Machine-learning estimates, not calculations

crystal; symmetry; system; theory; remark; result
3C-SiC; F-43m; Be_C-Mg_Si pair; surrogate HSE06; shallow levels aren't counted; E(+1/0) − E_VBM 0.42 eV
fluorite CaF2; -; substitutional N on the F site next to the La_Ca substitutional defect; estimated HSE06; shallow levels aren't counted; location of ε(0/-1) above the valence band edge 4.61 eV
rutile GeO2; -; Cu_i-H_i pair; ML-predicted HSE06; shallow levels aren't counted; +1/0 level, VBM-referenced 3.43 eV
β-Ga2O3; -; extra F atom between lattice sites as a nearest neighbour of Ti occupying one Ga site; ML-estimated HSE06; shallow levels aren't counted; E(0/-1) − E_VBM 4.05 eV
monoclinic HfO2; P21/c; Nb on Hf's site next to Ta on Hf's site; ML-HSE06; shallow levels aren't counted; energy of the 0/-1 transition above the valence band top 4.75 eV
bulk 2H-MoS2; -; Ta on the Mo sublattice and one Sn atom in place of a host Mo atom side by side; ML-estimated HSE06; shallow levels aren't counted; ε(-1/-2) referenced to the valence band edge 0.61 eV
wurtzite AlN; -; extra, interstitial nitrogen atom beside a lithium atom occupying an aluminum site; ML-estimated HSE06; shallow levels aren't counted; +3/+2 level relative to the VBM 0.12 eV
bixbyite In2O3; -; Fe at a site normally held by In paired with an extra Cu atom between lattice sites at nearest-neighbour distance; estimated HSE06; shallow levels aren't counted; +1/0 thermodynamic level (from VBM) 2.07 eV
sapphire (Al2O3); -; beryllium atom occupying an aluminum site paired with carbon substituting for oxygen; ML-predicted HSE06; shallow levels aren't counted; transition level above valence band (-2/-3) 5.41 eV
C; Fd-3m; substitutional gallium on the carbon sublattice next to a carbon atom at an interstitial site; ML-predicted HSE06; shallow levels aren't counted; ε(-1/-2) − E_V 4.3 eV
sinoite (Si2N2O); -; single N vacancy and one Ni atom in an interstitial position side by side; estimated HSE06; shallow levels aren't counted; ε(+2/+1) − E_V 0.88 eV
α-quartz SiO2; -; nearest-neighbour pair of one K atom in place of a host Si atom and C on the O sublattice; surrogate HSE06; shallow levels aren't counted; position of the -3/-5 level above the VBM 7.03 eV
Hf0.5Zr0.5O2 in hafnia's polar orthorhombic form, with Hf and Zr in alternate (001) planes; -; Sb on the Hf sublattice with a single Ge atom replacing Hf as its nearest neighbour; estimated HSE06; shallow levels aren't counted; transition level above valence band (+1/-1) 3.91 eV
bulk 2H-WSe2; -; nearest-neighbor pair of a Se vacancy and B replacing a W atom; ML-estimated HSE06; shallow levels aren't counted; transition level above valence band (0/-2) 0.68 eV
monoclinic ZrO2; -; complex of an O vacancy and a vacancy on the Zr site; surrogate HSE06; shallow levels aren't counted; transition level above valence band (+1/0) 1.59 eV
wurtzite ZnO; -; O vacancy directly beside Br occupying one O site; ML-estimated HSE06; shallow levels aren't counted; thermodynamic charge transition level (+3/+1) from the valence band 1.17 eV
hexagonal GaN; -; Si on Ga's site next to a vacancy of Ga; surrogate HSE06; shallow levels aren't counted; transition level above valence band (-1/-2) 1.88 eV
bromellite (BeO); -; Re atom occupying a Be site beside In in place of one Be atom; ML-HSE06; shallow levels aren't counted; +1/0 ionization level above the VBM 6.19 eV
rock-salt MgO; -; 1NN complex of a single C atom replacing Mg with a single Ge atom replacing Mg; surrogate HSE06; shallow levels aren't counted; E(+2/+1) − E_VBM 3.88 eV
zinc-blende ZnS; F-43m; Br on S's site next to interstitial vanadium (V, which isn't a vacancy); ML-HSE; shallow levels aren't counted; (2+/+) double donor level above the valence band 2.27 eV
rutile SnO2; -; S on O's site next to interstitial Co; ML-estimated HSE06; shallow levels aren't counted; thermodynamic +8/+5 level above the valence band 0.13 eV
zinc-blende InP; -; substitutional Zr on the In sublattice paired with an In vacancy; ML-predicted HSE06; shallow levels aren't counted; +1/0 ionization level above the VBM 0.26 eV
zinc-blende ZnSe; F-43m; selenium replacing a zinc atom paired with silicon replacing a zinc atom; estimated HSE06; shallow levels aren't counted; transition level above valence band (+2/+1) 1.4 eV
Cu2O; Pn-3m; interstitial H next to interstitial Li; ML-HSE06; shallow levels aren't counted; position of the +1/0 level above the VBM 0.63 eV